Surrogate-model predictions

crystal  space group  case  functional  remark  result
sphalerite (ZnS)  -  B on Zn's site next to Sc on Zn's site  surrogate HSE06  shallow levels aren't counted  transition level above valence band (+2/0) 2.63 eV
4H-SiC  -  Mg on Si's site next to Sn on C's site  ML-HSE06  shallow levels aren't counted  +3/+2 thermodynamic level (from VBM) 0.01 eV
gallium nitride  -  vanadium at an interstitial site next to a tin-on-gallium substitution  ML-hybrid DFT (HSE06)  shallow levels aren't counted  (+4/+3) thermodynamic transition level above the valence band edge 0.78 eV
orthorhombic Si2N2O  -  F_i-K_i complex  ML-estimated HSE06  shallow levels aren't counted  transition level above valence band (+1/0) 0.38 eV
ZB InP  -  nearest-neighbor pair of substitutional Ge on the In sublattice and Cu replacing an In atom  surrogate HSE06  shallow levels aren't counted  +1/0 level relative to the VBM 0.02 eV
bromellite (BeO)  -  nearest-neighbour configuration of a single C interstitial and Ni at a site normally held by Be  ML-estimated HSE06  shallow levels aren't counted  ε(+1/0) referenced to the valence band edge 3.83 eV
monoclinic HfO<sub>2</sub>  P2<sub>1</sub>/c  vanadium interstitial defect paired with titanium at the hafnium position  estimated DFT-HSE06  shallow levels aren't counted  transition level above valence band (0/-1) 4.26 eV
tetragonal GeO2  -  nearest-neighbor pair of a Cl atom occupying an O site and C in place of one Ge atom  ML-estimated HSE06  shallow levels aren't counted  E(+1/0) − E_VBM 3.66 eV
diamond cubic Si  Fd-3m  nearest-neighbor pair of a Mn_i interstitial and F on the Si site  ML-estimated HSE06  shallow levels aren't counted  location of ε(+2/+1) above the valence band edge 0.08 eV
wurtzite AlN  P63mc  Sc_Al-Se_N pair  surrogate HSE06  shallow levels aren't counted  transition level above valence band (+1/0) 4.93 eV
diamond-cubic Ge  -  N on the Ge site paired with substitutional O on the Ge sublattice  ML-predicted HSE06  shallow levels aren't counted  E(+1/0) − E_VBM 0.65 eV
B1 MgO  -  Ti_Mg-Be_i complex  surrogate HSE06  shallow levels aren't counted  +4/+3 level relative to the VBM 2.25 eV
zinc-blende AlAs  F-43m  nearest-neighbor pair of a Mo_Al substitution and Hf substituting for Al  estimated HSE06  shallow levels aren't counted  location of ε(+1/0) above the valence band edge 1.42 eV
β-Ga2O3  -  As_O substitutional defect paired with interstitial Cr at nearest-neighbour distance  ML-estimated HSE06  shallow levels aren't counted  +2/+1 level relative to the VBM 2.02 eV
α-Al2O3  -  one Y atom in place of a host Al atom and a single P atom replacing Al side by side  ML-estimated HSE06  shallow levels aren't counted  position of the -4/-6 level above the VBM 8.09 eV
cubic Sc2O3  Ia-3  substitutional Mg on the Sc site and Re occupying one Sc site side by side  ML-HSE06  shallow levels aren't counted  ε(-2/-3) referenced to the valence band edge 5.6 eV
Hf0.5Zr0.5O2 in hafnia's polar orthorhombic form, with Hf and Zr in alternate (001) planes  -  Be on Zr's site next to F on O's site  estimated HSE06  shallow levels aren't counted  -1/-3 thermodynamic level (from VBM) 5.53 eV
rutile TiO2  -  Zn_Ti-Be_i pair  ML-predicted HSE06  shallow levels aren't counted  location of ε(0/-1) above the valence band edge 3.17 eV
α-quartz SiO2  -  B at a site normally held by Si directly beside Sr occupying one Si site  ML-estimated HSE06  shallow levels aren't counted  thermodynamic charge transition level (+1/0) from the valence band 1.17 eV
rhombohedral perovskite LaAlO3  -  Ag_La-W_Al pair  ML-estimated HSE06  shallow levels aren't counted  ε(+3/+2) referenced to the valence band edge 0.28 eV
tetragonal rutile SnO2  -  complex of a Hf atom occupying a Sn site and a Li_Sn substitution  surrogate HSE06  shallow levels aren't counted  transition level above valence band (+1/0) 0.6 eV
monoclinic ZrO2  -  first-neighbour pair formed by Li at a site normally held by Zr and an extra O atom between lattice sites  ML-estimated HSE06  shallow levels aren't counted  E(-3/-5) − E_VBM 3.14 eV
beta-Si3N4  P63/m  Be on Si's site next to Ge on Si's site  ML-estimated HSE06  shallow levels aren't counted  thermodynamic charge transition level (-2/-4) from the valence band 5.49 eV
bixbyite In2O3  -  1NN complex of substitutional Li on the In site with one Ge atom in place of a host In atom  estimated HSE06  shallow levels aren't counted  transition level above valence band (+1/0) 0.79 eV
wurtzite ZnO  P63mc  missing Zn atom paired with interstitial Li  estimated HSE06  shallow levels aren't counted  position of the 0/-1 level above the VBM 0.41 eV
bulk 2H-WSe2  -  Sc on the W sublattice paired with the Cl_Se substitutional defect at nearest-neighbour distance  ML-estimated HSE06  shallow levels aren't counted  energy of the 0/-1 transition above the valence band top 0.27 eV
zircon-type ZrSiO4  -  Al on Zr's site next to Ga on O's site  ML-estimated HSE06  shallow levels aren't counted  energy of the 0/-1 transition above the valence band top 3.88 eV
cubic BN  -  Fe_B-Zr_B pair  ML-HSE06  shallow levels aren't counted  transition level above valence band (-1/-2) 5.62 eV
zinc-blende GaP  F-43m  Mo_Ga substitutional defect immediately neighbouring Lu at a site normally held by Ga  surrogate HSE06  shallow levels aren't counted  location of ε(+2/+1) above the valence band edge 0.32 eV